ML estimates for materials that may not exist:

With ML-r2SCAN, we obtain for Fe61Co19Zr20 metallic glass (remark: a learned potential made the glass; the modulus is about 15% above a fully relaxed glass's) a modulus of elasticity of 126 GPa.